Co<sub>7</sub>Ni<sub>9</sub> (I4/mmm, no. 139) is described by an ML-estimated lattice constant c of 8.70 Å. LuV<sub>7</sub>O<sub>19</sub> (P-6c2, no. 188) is described by an ML-estimated lattice constant c of 17.84 Å.